Estimates, from a fitted model

For each compound: ML-estimated volume per atom [Å³]; ML-estimated melting temperature [K]
AlCd4B3O10 | 11.17 1461
CaLi2Mg2Ge2 | 20.2 1205
MgSPt2O6 | 12.91 1222
Lu2CuF8 | 12.70 1297
SrAsH6NO5 | 10.61 737
Ba5Dy8Ni4O21 | 14.02 2253
KSi4H4BrN2O3 | 15.20 740
KBa2Zn2As3 | 28.3 1430
Zr3As2S3F12 | 17.59 758
Nd3Ge6Pt20 | 17.18 1653
CsH2TeNO3 (space group Pbca) | 15.95 622
SrK4NClO5 | 19.76 988
Ba2SO | 26.6 1951
FeHSn2S3 | 19.84 859
Ce2Ga | 28.2 1183
Rb2DyVP4O15 | 15.01 1239
La3IrCl3 | 29.0 1338
PbZr2V2O11 | 14.47 1610
Cu3As3Pb6N2O12 | 16.05 983
Na0.25Li0.75MgBO3 | 9.40 1473
LiScP4O12 | 12.65 1158
ScV3 | 16.19 1608
Tm4Pb2S3O7 | 16.34 1637
FeTeCl | 23.3 952
CoH10C2Cl4O2 | 12.05 389
La0.5Sr0.4Ba0.004Ca0.096FeO3 | 11.83 1754